Estimated by a model fitted to DFT

According to ML-r2SCAN, cobalt diffusing interstitially in SiC [#186] (4H, neutral charge state) has a migration barrier of 1.57 eV.